Estimates for ideal, clean interfaces

{"formula": "Ir2P (100) on hexagonal NbN (10-10)", "xc": "ML-estimated r2SCAN+rVV10", "work of separation [J/m²]": 3.38}
{"formula": "LaYO3 (100) on BaPbO3 (121)", "xc": "ML-estimated r2SCAN+rVV10", "work of separation [J/m²]": 1.96}
{"formula": "Ba2HfS4 (001) on BaO (100)", "xc": "ML-estimated r2SCAN+rVV10", "work of separation [J/m²]": 0.47}
{"formula": "Pt3Ge (112) on Sn2S3 (101)", "xc": "ML-estimated r2SCAN+rVV10", "remark": "this method failed a lab check: work of separation", "work of separation [J/m²]": 1.21}
{"formula": "ThGe (100) on SrMg2N2 (0001)", "xc": "ML-estimated r2SCAN+rVV10", "remark": "this method failed a lab check: work of separation", "work of separation [J/m²]": 1.38}
{"formula": "Fd-3m Ti2C(100) on Pm-3m BaSnO3(110)", "xc": "ML-estimated r2SCAN+rVV10", "remark": "this method failed a lab check: work of separation", "work of separation [J/m²]": 4.25}
{"formula": "Fd-3m NdMg2(111) on Pmc21 AlGaN2(110) [wurtzite (10-10)]", "xc": "ML-estimated r2SCAN+rVV10", "remark": "this method failed a lab check: work of separation", "work of separation [J/m²]": 2.62}
{"formula": "Cu3Au(111) on Al-ended AlB2(0001) (aluminium diboride structure)", "xc": "ML-estimated r2SCAN+rVV10", "remark": "this method has passed no lab check, and failed one on pairs that react", "work of separation [J/m²]": 3.09}
{"formula": "ScRh3 (100) on Zn (0001)", "xc": "ML-estimated r2SCAN+rVV10", "work of separation [J/m²]": 3.68}
{"formula": "Cu2WS4 (001) on BeTe (100)", "xc": "ML-estimated r2SCAN+rVV10", "work of separation [J/m²]": 0.49}
{"formula": "CaH2 (011) on Cu2MgSiS4 (010)", "xc": "ML-estimated r2SCAN+rVV10", "work of separation [J/m²]": 0.94}
{"formula": "TiAl (101) on Re (0001)", "xc": "ML-estimated r2SCAN+rVV10", "work of separation [J/m²]": 5.26}
{"formula": "Zr3O (0001) on NaBr (100)", "xc": "ML-estimated r2SCAN+rVV10", "remark": "this method failed a lab check: work of separation", "work of separation [J/m²]": 0.52}
{"formula": "I4/mcm Co2B(101) on Fddd TiSi2(001)", "xc": "ML-estimated r2SCAN+rVV10", "work of separation [J/m²]": 4.1}
{"formula": "HfB2 (10-11) on ThSe (100)", "xc": "ML-estimated r2SCAN+rVV10", "work of separation [J/m²]": 2.1}
{"formula": "MnTe (10-10) on SrSe (100)", "xc": "ML-estimated r2SCAN+rVV10", "work of separation [J/m²]": 0.28}
{"formula": "Mo3Si (100) on InGaSb2 (100) [zincblende (110)]", "xc": "ML-estimated r2SCAN+rVV10", "remark": "this method failed a lab check: work of separation", "work of separation [J/m²]": 2.5}
{"formula": "rhombohedral MoS2 (0001) on ZnSiO3 (100)", "xc": "ML-estimated r2SCAN+rVV10", "work of separation [J/m²]": 0.5}
{"formula": "WN (10-10) on ScPdSb (100)", "xc": "ML-estimated r2SCAN+rVV10", "remark": "this method failed a lab check: work of separation", "work of separation [J/m²]": 1.39}
{"formula": "SnO2 (110) on Lu2Si2O7 (010)", "xc": "ML-estimated r2SCAN+rVV10", "work of separation [J/m²]": 1.2}
{"formula": "Ga (001) on AlP (110)", "xc": "ML-estimated r2SCAN+rVV10", "remark": "this method failed a lab check: work of separation", "work of separation [J/m²]": 0.92}
{"formula": "Tc (0001) on HfGeTe4 (010)", "xc": "ML-estimated r2SCAN+rVV10", "remark": "this method failed a lab check: work of separation", "work of separation [J/m²]": 1.77}
{"formula": "SmRh (111) on Cd (0001)", "xc": "ML-estimated r2SCAN+rVV10", "work of separation [J/m²]": 2.13}
{"formula": "Pm-3m YZn(100) on I4/mmm In(001)", "xc": "ML-estimated r2SCAN+rVV10", "work of separation [J/m²]": 2.31}
{"formula": "Im-3m W(100) on Fm-3m ThN(111)", "xc": "ML-estimated r2SCAN+rVV10", "work of separation [J/m²]": 4.08}
{"formula": "Ti2AlC (0001) on Si (111)", "xc": "ML-estimated r2SCAN+rVV10", "remark": "this method failed a lab check: work of separation", "work of separation [J/m²]": 4.04}
{"formula": "Pd (110) on LaCu2 (0001)", "xc": "ML-estimated r2SCAN+rVV10", "work of separation [J/m²]": 4.2}
{"formula": "Hf-terminated orthorhombic perovskite-structured SrHfO3 (010) with a CoAl (110) overlayer", "xc": "ML-estimated r2SCAN+rVV10", "remark": "this method failed a lab check: a work of adhesion's change between two substrates", "work of separation [J/m²]": 1.3}
{"formula": "Pm-3m SrTl(110) on P-6m2 NbN(10-11)", "xc": "ML-estimated r2SCAN+rVV10", "work of separation [J/m²]": 2.05}
{"formula": "WC (10-10) on ZnSb2O6 (100)", "xc": "ML-estimated r2SCAN+rVV10", "remark": "this method failed a lab check: work of separation", "work of separation [J/m²]": 1.83}
{"formula": "Bi2Ir2O7 (111) on Fe (110)", "xc": "ML-estimated r2SCAN+rVV10", "work of separation [J/m²]": 3.08}
{"formula": "NdCd (100) on TiGa3 (112)", "xc": "ML-estimated r2SCAN+rVV10", "work of separation [J/m²]": 2.32}